non-crystalline Si0.56Al0.44O0.201N1.053 / ML-r²SCAN+rVV10 (remark: a learned potential made the glass) / material density 3.07 g/cm³
non-crystalline As41Sb24Te18S17 / ML-r²SCAN+rVV10 (remark: a learned potential made the glass) / material density 5.04 g/cm³
non-crystalline 53.7TeO2·18.8Al2O3·15.4Bi2O3·12.1WO3 / ML-r²SCAN+rVV10 (remark: a learned potential made the glass) / material density 5.87 g/cm³
amorphous Hf60Y29B11 oxide / ML-r²SCAN+rVV10 (remark: a learned potential made the glass) / material density 7.68 g/cm³
non-crystalline Ca0.56B0.41La0.03O0.828N0.261 / ML-r²SCAN+rVV10 (remark: a learned potential made the glass) / material density 2.91 g/cm³
non-crystalline Nb33Te13Se54 / ML-r²SCAN+rVV10 (remark: a learned potential made the glass) / material density 5.30 g/cm³
non-crystalline Co19Ag12Ge32Te37 / ML-r²SCAN+rVV10 (remark: a learned potential made the glass) / material density 6.50 g/cm³
non-crystalline 43La2O3·34.7HfO2·13.2Ga2O3·9.1P2O5 / ML-r²SCAN+rVV10 (remark: a learned potential made the glass) / material density 6.36 g/cm³
non-crystalline 34.1Y2O3·55.1ZrO2·10.9Ta2O5 / ML-r²SCAN+rVV10 (remark: a learned potential made the glass) / material density 5.88 g/cm³
a-Co79La12C9 / ML-r²SCAN (remark: a learned potential made the glass) / material density 7.95 g/cm³
non-crystalline 49.3In2O3·34.3SiO2·16.4SnO2 / ML-r²SCAN+rVV10 (remark: a learned potential made the glass) / material density 5.85 g/cm³
amorphous Ga81N19 / ML-r²SCAN (remark: a learned potential made the glass) / material density 5.49 g/cm³
non-crystalline 33.3Ga2O3·18.2In2O3·24.2WO3·24.2ZnO / ML-r²SCAN+rVV10 (remark: a learned potential made the glass) / material density 6.01 g/cm³
non-crystalline 39.9La2O3·35ZrO2·25.2HfO2 / ML-r²SCAN+rVV10 (remark: a learned potential made the glass) / material density 6.60 g/cm³
non-crystalline Ge9Te60Se31 / ML-r²SCAN+rVV10 (remark: a learned potential made the glass) / material density 5.22 g/cm³
a-Ta40Fe31B29 / ML-r²SCAN (remark: a learned potential made the glass) / material density 12.49 g/cm³